Estimated by a model fitted to DFT

Formula & Symmetry & Case & Method & Remark & Result \\
\hline
wurtzite AlN & - & cobalt-oxygen pair (Co$_{i}$–O$_{i}$) & estimated HSE06 & shallow levels aren't counted & (2+/+) charge transition level above the VBM 1.31 eV \\
HfZrO4 & Pc & C on Zr's site next to interstitial K, an ordered alloy & surrogate HSE06 & shallow levels aren't counted & (-/3-) charge transition level above the VBM 4.64 eV \\
wurtzite GaN & P63mc & K on Ga's site next to Mn on Ga's site & estimated HSE06 & shallow levels aren't counted & (-/2-) charge transition level above the VBM 1.81 eV \\
Si-I & - & hydrogen-nickel pair (H$_{i}$–Ni$_{i}$) & ML-predicted HSE06 & shallow levels aren't counted & (+/-) charge transition level above the VBM 0.63 eV \\
alpha-Al$_2$O$_3$ & R$\bar{3}$c & iron-silicon pair (Fe$_{Al}$–Si$_{Al}$) & estimated HSE06 & shallow levels aren't counted & (-/2-) charge transition level above the VBM 7.15 eV \\
β-Ga2O3 & C2/m & Ge on Ga's site next to interstitial F & estimated HSE06 & shallow levels aren't counted & (+/0) charge transition level above the VBM 0.82 eV \\
rutile TiO2 & P42/mnm & interstitial Fe next to interstitial Na & ML-HSE06 & shallow levels aren't counted & (4+/3+) charge transition level above the VBM 1.02 eV \\
tetragonal TiSrO$_3$ & I4/mcm & chlorine-indium pair (Cl$_{O}$–In$_{Sr}$) & ML-predicted HSE06 & shallow levels aren't counted & (2+/+) charge transition level above the VBM 3.38 eV \\
c-BN & - & carbon-tin pair (C$_{N}$–Sn$_{B}$) & ML-predicted HSE06 & shallow levels aren't counted & (+/0) charge transition level above the VBM 0.58 eV \\
sinoite (Si$_2$N$_2$O) & - & vacancy-chlorine pair (Va$_{Si}$–Cl$_{i}$) & ML-estimated HSE06 & shallow levels aren't counted & (3-/5-) charge transition level above the VBM 5.67 eV \\
α-quartz GeO$_2$ & P3$_1$21 & magnesium-nitrogen pair (Mg$_{Ge}$–N$_{O}$) & estimated HSE06 & shallow levels aren't counted & (-/2-) charge transition level above the VBM 3.99 eV \\
monoclinic HfO$_2$ & - & arsenic-titanium pair (As$_{O}$–Ti$_{Hf}$) & surrogate HSE06 & shallow levels aren't counted & (+/-) charge transition level above the VBM 2.48 eV \\
CuAu-type In$_{0.5}$Ga$_{0.5}$As & - & lanthanum-vacancy pair (La$_{In}$–Va$_{In}$), ordered alloy & ML-estimated HSE06 & shallow levels aren't counted & acceptor ionization energy (0/-) 0.14 eV \\
sphalerite ZnSe & - & arsenic-niobium pair (As$_{Se}$–Nb$_{Zn}$) & ML-estimated HSE06 & shallow levels aren't counted & (+/0) charge transition level above the VBM 0.14 eV \\
C & Fd-3m & F on C's site next to N on C's site & ML-predicted HSE06 & shallow levels aren't counted & (2+/+) charge transition level above the VBM 1 eV \\
cubic Y$_2$O$_3$ & Ia$\bar{3}$ & strontium-zirconium pair (Sr$_{Y}$–Zr$_{Y}$) & estimated HSE06 & shallow levels aren't counted & (-/2-) charge transition level above the VBM 5.59 eV \\
cubic In$_2$O$_3$ & - & lithium-vacancy pair (Li$_{In}$–Va$_{In}$) & ML-predicted HSE06 & shallow levels aren't counted & acceptor ionization energy (0/-) 1.42 eV \\
A-type La$_2$O$_3$ & - & selenium-nitrogen pair (Se$_{O}$–N$_{i}$) & ML-HSE06 & shallow levels aren't counted & (4+/3+) charge transition level above the VBM 1.35 eV \\
cubic InP & F$\bar{4}$3m & carbon-gallium pair (C$_{P}$–Ga$_{P}$) & surrogate HSE06 & shallow levels aren't counted & acceptor ionization energy (0/-) 0.83 eV \\
cuprite Cu$_2$O & - & arsenic-vacancy pair (As$_{Cu}$–Va$_{O}$) & ML-predicted HSE06 & shallow levels aren't counted & (+/0) charge transition level above the VBM 1.07 eV \\
monoclinic ZrO$_2$ & P2$_1$/c & carbon-strontium pair (C$_{Zr}$–Sr$_{Zr}$) & surrogate HSE06 & shallow levels aren't counted & (0/2-) charge transition level above the VBM 1.68 eV \\
4H-SiC & P63mc & Lu on C's site next to Sc on Si's site & surrogate HSE06 & shallow levels aren't counted & acceptor ionization energy (0/-) 2.13 eV \\
zinc blende GaP & - & aluminum-chlorine pair (Al$_{Ga}$–Cl$_{i}$) & ML-estimated HSE06 & shallow levels aren't counted & acceptor ionization energy (0/-) 1.13 eV \\
wurtzite BeO & P63mc & interstitial F next to interstitial Ni & ML-estimated HSE06 & shallow levels aren't counted & (+/0) charge transition level above the VBM 3.85 eV \\